Estimates, from a fitted model

K2Y3CoF14 features an ML-estimated volume per atom of 14.32 Å³.

NaMnHP3O10 [C2/c, No. 15] features an ML-estimated volume per atom of 11.76 Å³.

H6RhI4O6F features an ML-estimated volume per atom of 16.25 Å³.

MnAlFeNi features an ML-estimated volume per atom of 11.73 Å³.

SrNb6S8 [P-1] features an ML-estimated volume per atom of 18.55 Å³.

Fe3GaO6 features an ML-estimated volume per atom of 11.13 Å³.

BaSi2Lu2 features an ML-estimated volume per atom of 26.2 Å³.

Ba3Zn2V2H4CO14 features an ML-estimated volume per atom of 11.90 Å³.